AuBTe2 (C2/c) was studied in ML-HSE, where its electronic permittivity equals 9.

YLa3Li4O8 (P2_1) was studied in ML-r²SCAN, where its electronic permittivity by r2SCAN equals 3.9.

LiV4Cd2O12 (P41) was studied in ML-HSE06, on the structure from r2SCAN+U, where its electronic permittivity equals 3.9.

Within ML-HSE, SnNbO4F (Pnma) is found to have an electronic permittivity of 3.6.

Within ML-r²SCAN, ZnBaOS (Cmcm) is found to have an electronic permittivity by r2SCAN of 4.8.

NaGeO5As (C2/c) was studied in ML-r²SCAN, where its electronic permittivity equals 3.3.

Within ML-HSE, NpSrO3Br (P2_1/c) is found to have an electronic permittivity of 3.6.

Within ML-r2SCANh, VAg2LiO4 (Cmce) is found to have an electronic permittivity of 4.4.

Within ML-r2SCANh, Pd2As2O7 (C2/m) is found to have an electronic permittivity of 4.1.

Within ML-r²SCAN, MoYN3 (Pna2_1) is found to have an electronic permittivity by r2SCAN of 11.

K3V4O13Al (P3) was studied in ML-HSE06, on the structure from HSEsol, where its electronic permittivity in HSE06 equals 3.0.

Within ML-r²SCAN, Sr8Ti15SiO40 (Cm) is found to have an electronic permittivity by r2SCAN of 4.5.

CrScAsPO6 (P2_1) was studied in ML-HSE, where its electronic permittivity equals 3.9.

SnZn2Se4 (P-42m) was studied in ML-r2SCAN and r2SCAN+rVV10, where its electronic permittivity equals 7.4.

NbAgK2S4 (Fddd) was studied in ML-HSE, where its electronic permittivity equals 4.0.

WTm6O12 (R-3) was studied in ML-r²SCAN, where its electronic permittivity by r2SCAN equals 4.2.